Compound & Symmetry & Functional & Vibrational free energy at 50 K [meV per atom] \\
\hline
Na3GaF4 & P1, no. 1 & ML-DFT-r2SCAN & 38.3 \\
AlInSi2P4O18 & Fdd2, no. 43 & ML-r2SCAN+U & 101.0 \\
Re4Si3B9 & P-3m1, no. 164 & ML-DFT-r2SCAN & 87.5 \\
CdUO4 & P2_1/c, no. 14 & ML-DFT-r2SCAN & 54.9 \\